Estimates, from a fitted model

For each compound: ML-estimated bandgap [eV]; ML-estimated energy of formation [eV/atom]; ML-estimated elastic modulus [GPa]; ML-estimated rigidity modulus [GPa]
BaFe₁.₆₈₂₆Ni₀.₁₀₇₄Se₃: 0.25 -1.08 40.1 15
SnBeRbI₂F₃: 3.61 -2.14 21.0 8
Ba₁.₈Si₀.₂CaGa₂As₄: 0.85 -0.94 70 29
Mo₂LiK₄Cl₁₃: 1.77 -1.71 20.2 7.9
Ga₃Cs₃Ge₇Se₂₀: 2.27 -0.68 33.8 13
Cu1.3Ag0.7ZnSnSe4: 0.99 -0.46 59 22
C₂Ru: 1.52 0.26 415 180
In₁.₉₈Mo₀.₀₂O₃: 3.15 -1.91 174 65
Na3LiMoO5: 3.42 -2.10 80 32
Al₀.₂TeSn₀.₈: 0.44 -0.36 48.0 17
Li₂SrSiSe₄: 3.29 -1.39 48.7 20
HgGaRbS₃ (Cmcm, #63): 2.77 -0.89 37.0 14
Na₂Sn₀.₃Si₀.₇S₃ (Cc, #9): 3.04 -1.15 29.6 12
Al₀.₄₁In₀.₀₅Ga₀.₅₄N₀.₉₆C₀.₀₄: 3.84 -1.02 273 110
Sr₀.₉Ca₀.₁Nb₂Bi₂O₉: 3.67 -2.46 125 52
Hf₃Na₂O₇: 5.28 -3.36 175 71
Ni0.95Zn0.05O: 3.86 -1.26 226 90
MgHg₃Se₂H₄: 1.87 -0.18 27.1 10
Sr₂GeO₄ (Pnma, #62): 5.12 -2.87 105 42
K2La1.98Bi0.02Sb2S9: 2.13 -1.26 36.9 15
CaO₅ScTa: 4.54 -3.49 175 67
Ba3Si0.22Ge0.78O: 0.53 -1.47 52 21
Sm₂TeS₂: 2.16 -2.15 70 27
Mg₃Bi₂S₂Cl₈: 2.86 -1.48 36.1 14
Ag₂MgGeS₄: 2.73 -0.66 47.7 17
MoFeSr₂S₆ (P2₁/c, #14): 0.73 -1.34 59 23
CaSb₂WO₇: 3.28 -2.14 78 32
Ga0.4Cu0.55Ge0.6S2: 2.34 -0.59 75 29
Ama2 BaGeCuSe4: 1.95 -0.95 44.3 17
TiTe4Au4: 0.62 -0.26 44.9 17
Nb0.5Hf0.5N0.45O1.55: 2.42 -2.89 251 100
WCl₃: 2.29 -0.96 29.3 12